Estimates for ideal, clean interfaces

crystal	theory	remark	work of separation [J/m²]
Fm-3m NbN(100) on R-3m Ti5Al2C3(0001)	surrogate r²SCAN+rVV10	-	3.59
tetragonal SrNb$_4$O$_6$ (001) deposited on CrB-type TaB (010)	surrogate r²SCAN+rVV10	-	2.24
K (110) deposited on CoSi$_2$ (111) (fluorite structure)	surrogate r²SCAN+rVV10	this method has passed no lab check, and failed one on pairs that react	1.28
hexagonal V$_2$AlC (0001) deposited on tetragonal SnO (001)	surrogate r²SCAN+rVV10	this method failed a lab check: work of separation	1.81